Output of a DFT surrogate for known or invented materials:

We ran ML-HSE06 on F4MgMn (space group #14) and found that its predicted min. direct gap is 5.46 eV.